{"formula": "Cu15Al4Si", "sg": "P4/mmm", "xc": "ML-r2SCAN meta-GGA", "plasma energy ħω_p [eV]": 7.69}
{"formula": "BiAgSe", "sg": "P3m1", "xc": "ML-r2SCAN meta-GGA", "plasma energy ħω_p [eV]": 3.62}
{"formula": "ScInPt", "sg": "Pnma", "xc": "ML-r2SCAN meta-GGA", "plasma energy ħω_p [eV]": 3.62}
{"formula": "Mn3Pt4Zn", "sg": "Pmmm", "xc": "ML-r2SCAN meta-GGA", "plasma energy ħω_p [eV]": 3.49}
{"formula": "La2CuGe", "sg": "P2_1/m", "xc": "ML-r2SCAN meta-GGA", "plasma energy ħω_p [eV]": 2.07}
{"formula": "As3NiGa", "sg": "Cmcm", "xc": "ML-r2SCAN meta-GGA", "plasma energy ħω_p [eV]": 3.90}
{"formula": "MgAu3B2", "sg": "Cmmm", "xc": "ML-r2SCAN meta-GGA", "plasma energy ħω_p [eV]": 5.60}
{"formula": "RhPt4B3", "sg": "Cc", "xc": "ML-r2SCAN meta-GGA", "plasma energy ħω_p [eV]": 3.94}
{"formula": "CaNbPd6", "sg": "P4/mmm", "xc": "ML-r2SCAN meta-GGA", "plasma energy ħω_p [eV]": 3.18}
{"formula": "LaZn3In", "sg": "Cmme", "xc": "ML-r2SCAN meta-GGA", "plasma energy ħω_p [eV]": 4.77}
{"formula": "ScOs2As", "sg": "Fm-3m", "xc": "ML-r²SCAN+rVV10", "plasma energy ħω_p [eV]": 2.15}
{"formula": "ScHfO2", "sg": "P4/mmm", "xc": "ML-r2SCAN meta-GGA", "plasma energy ħω_p [eV]": 6.56}